# Surrogate-model predictions

ML-DFT (r2SCAN) run on BaCo3Sb2 (C2/m), (001)-oriented surface finished: γ_surf = 0.5 J/m²